ML-r²SCAN predicts that RbCa$_{23}$BiZr$_3$O$_{32}$ [Amm2] has an estimated E$_g$ of 2.68 eV.
ML-r2SCAN+U on a learned potential's paths predicts that interstitial Ta diffusion in AlTaVO$_6$ [P4$_2$nm] (ion charge: 1, path: the easiest) has an E$_{mig}$ of 1.39 eV.